Surrogate-model predictions

[ML-predicted r2SCAN+rVV10] P6/mmm NbB2(10-11) on I4/mmm WSi2(101): interface separation energy = 3.74 J/m^2
[ML-predicted r2SCAN+rVV10] BaMoO3(100) [Pm-3m] on top of MoB2(10-14) [R-3m]: interface separation energy = 2.15 J/m^2
[ML-predicted r2SCAN+rVV10] Ta(110) [Im-3m] on top of Te2O5(10-1) [P21] (remark: this method failed a lab check: work of separation): interface separation energy = 5.32 J/m^2
[ML-predicted r2SCAN+rVV10] Im-3m Nb(110) on P63mc GaN(11-20) (remark: this method failed a lab check: work of separation): interface separation energy = 3.03 J/m^2
[ML-predicted r2SCAN+rVV10] Ca3VN3(001) [Cmcm] on top of SrCaSn(001) [Pnma]: interface separation energy = 1.13 J/m^2
[ML-predicted r2SCAN+rVV10] Mo3B2(110) [P4/mbm] on top of IrSi(101) [Pnma]: interface separation energy = 4.82 J/m^2
[ML-predicted r2SCAN+rVV10] SrPd5(10-10) [P6/mmm] on top of NaMgAs(101) [P4/nmm] (remark: this method failed a lab check: work of separation): interface separation energy = 1.7 J/m^2
[ML-predicted r2SCAN+rVV10] MnP-type NiGe(111)–Al(111) interface (remark: this method has passed no lab check, and failed one on pairs that react): work of interfacial separation per unit area = 2.08 J/m^2
[ML-predicted r2SCAN+rVV10] Ca4Bi2O(001) [I4/mmm] on top of SrCaSi(100) [Pnma]: interface separation energy = 0.86 J/m^2
[ML-predicted r2SCAN+rVV10] Pm-3m CoAl(110) on F-43m HoAuSn(110) (remark: this method failed a lab check: work of separation): interface separation energy = 2.73 J/m^2
[ML-predicted r2SCAN+rVV10] Fm-3m Co(111) on Pm-3m LaPd3(111): interface separation energy = 2.81 J/m^2
[ML-predicted r2SCAN+rVV10] Ir(100) [Fm-3m] on top of SrTiO3(100) [Pm-3m] (remark: this method failed a lab check: work of separation): interface separation energy = 2.94 J/m^2